Formula  Symmetry  Method  Remark  Result
Hf$_{8}$In$_{5}$N$_{11}$  No. 164  ML-DFT-r2SCAN  -  predicted band gap 0.00 eV
InP/In0.5625Ga0.4375As0.625P0.375 on InP(001)  -  ML-HSE06 + spin-orbit coupling  this method failed a lab check  electron barrier from the first layer into the second -0.15 eV
PdSrF$_{4}$  No. 6  ML-DFT-r2SCAN  -  static dielectric constant 6.7
Ni$_{6}$FeScSb$_{7}$  No. 71  ML-DFT-r2SCAN  -  bulk modulus 112 GPa